Learned estimates of DFT results for materials that may not exist

monoclinic Ag2 Hf1 O5 Ti1 (C2/c) (300 K) was studied in ML-DFT (r2SCAN), where its lattice thermal conductivity without isotope scattering equals 1.77 W/(m K).
Within ML-DFT (r2SCAN), cubic Ba1 La2 Se4 (Fd3̄m) is found to have a direction-averaged phonon thermal conductivity of the isotopically pure crystal at 300 K from the Boltzmann transport equation with r2SCAN of 2.02 W/(m K).
Within ML-r²SCAN+rVV10, hexagonal La1 O12 Re3 (P6₃/m) (300 K) is found to have a lattice thermal conductivity without isotope scattering of 0.88 W/(m K).
Within ML-DFT (r2SCAN), triclinic Hf3 O12 Sr4 Ti1 (P1̄) is found to have a direction-averaged phonon thermal conductivity of the isotopically pure crystal at 300 K from the Boltzmann transport equation with r2SCAN of 2.74 W/(m K).